Properties predicted by machine learning for materials that may not exist (not calculations)

* BiAuSc2O6 [Cm]: ML-r²SCAN+rVV10 longitudinal wave velocity 5.05 km/s
* Ag11As3 [Amm2]: ML-DFT (r2SCAN) volume 17.9 Å3/atom
* CuSr2V2O8 [I222]: ML-DFT (r2SCAN) F_vib including zero-point energy at 200 K 53.3 meV per atom
* Ba3ScTi2N9 [P-3m1]: ML-DFT (r2SCAN) figure of merit ρλ along the optimal transport axis 22.7 ×10⁻¹⁶ Ω m²
* Sc3Au4Cu2 [C2/m]: ML-DFT (r2SCAN) lowest bulk plasmon energy 11.8 eV
* Pb5Bi2Se8 [P-3m1], 300 K: ML-r²SCAN+rVV10 mode-heat-capacity-weighted average anharmonic linewidth as a percentage of frequency 4.72
* zircon-type tantalum borate (100)/orthorhombic aluminum tantalate (010) heterostructure: ML-r²SCAN+rVV10 with HSE06 band edges conduction band discontinuity ΔEc (positive if higher in TaBO4) -0.02 eV
* La3CuO6 [Cmc2_1]: ML-DFT (r2SCAN) T_MFA 26.3 K